Learned estimates of DFT results for real and hypothetical materials (not calculations).

| formula | space group | theory | θ_D [K] |
|---|---|---|---|
| Cr3MnTe8 | R-3 | ML-r2SCAN+rVV10 | 191 |
| PtNiLa4 | F-43m | ML-r²SCAN | 136 |
| YNiAg2F8 | P2/m | ML-r2SCAN+U | 245 |
| BRhIrPt | Pmmm | ML-r²SCAN | 401 |
| LaNiAgF6 | P-31c | ML-r2SCAN+U | 217 |
| Sr4Ge3Sn | Pmm2 | ML-r²SCAN | 257 |
| SbVW2S8 | Pmm2 | ML-r2SCAN+rVV10 | 278 |
| Na4MnTeO6 | P1 | ML-r2SCAN+U | 487 |